# Neural-network predictions for possibly hypothetical materials

| Formula | Symmetry | Method | Cohesive energy [eV per atom] |
|---|---|---|---|
| monoclinic Sc2Mn2In | C2/m | ML-r2SCAN | 3.59 |